{"formula": "Be4NF5", "sg": "Immm", "xc": "ML-DFT-r2SCAN", "total infrared intensity [km/mol]": 5235}
{"formula": "intermetallic WFe2Rh", "sg": "P4/mmm, tetragonal", "xc": "ML-DFT-r2SCAN", "reflectance (dip in reflectance) [%]": 59.2}
{"formula": "La2Ni4Ga3Ti", "sg": "P-4m2", "xc": "ML-DFT-r2SCAN", "elastic constant (C44) [GPa]": 34.9}
{"formula": "ScZrAs2 (scandium zirconium arsenide)", "sg": "P-3m1, trigonal", "xc": "ML-DFT-r2SCAN", "elastic constant (C44) [GPa]": 94.6}
{"formula": "Nb9SnSe3S11", "sg": "P-62m", "xc": "ML-r²SCAN+rVV10", "least unscreened plasma energy over polarisations [eV]": 0.48}
{"formula": "YAuGeS3", "sg": "Cmcm, orthorhombic", "xc": "ML-r²SCAN + SOC", "r2SCAN gap with the coupling [eV]": 0.90}
{"formula": "intermetallic Mn8In27Ir9W4", "sg": "P-1, triclinic", "xc": "ML-DFT-r2SCAN", "Poisson ratio": 0.315}
{"formula": "intermetallic Sc2W7", "sg": "I4/mmm, tetragonal", "xc": "ML-DFT-r2SCAN", "daylight through a 10 nm film [%]": 18.8}
{"formula": "CaSn(SO4)3", "sg": "R3c, rhombohedral", "xc": "ML-DFT-r2SCAN", "largest harvesting figure [GPa]": 0.95}
{"formula": "Ac3Cu3P4 (actinium copper phosphide)", "sg": "R-3m, rhombohedral", "xc": "ML-DFT-r2SCAN", "density [g/cm³]": 7.42}
{"formula": "intermetallic Yb2In9Ag3Rh12", "sg": "P-3, trigonal", "xc": "ML-DFT-r2SCAN", "hydrostatic bulk modulus [GPa]": 140}
{"formula": "intermetallic La3RhSc5", "sg": "P-62m, hexagonal", "xc": "ML-DFT-r2SCAN", "interband ε2 (0.75 eV)": 55}